Learned estimates of DFT results.

With ML-r2SCAN+rVV10, we obtain for Pm-3m CoAl(110) on P-62m TaN(11-20) (remark: this method failed a lab check) a work of separation of 2.8 J/m².
Calculations on β-Al0.75Ga1.25O3/β-Al0.25In0.25Ga1.5O3 on β-Al1.25In0.5Ga0.25O3(−201) with an ML model of a dielectric-dependent hybrid with spin–orbit coupling (remark: this method failed a lab check) yield a hole barrier from the first layer into the second of -0.2 eV.